Rough figures, taken from calculations and perturbed at random

Crystal  Case  Theory  Remark  Result
monoclinic HfO2  Mg_Hf-Y_Hf complex  approximate HSE06  the host may rearrange around Mg_Hf(+1)  complex binding energy, Mg_Hf(+1) + Y_Hf(-1) → Mg_Hf–Y_Hf(0) 1.05 eV
4H-SiC  1NN complex of B on the Si sublattice with an extra C atom between lattice sites  approximate HSE06  -  binding energy of the complex formed via B_Si(-1) + C_i(+2) → B_Si–C_i(+1) 4.22 eV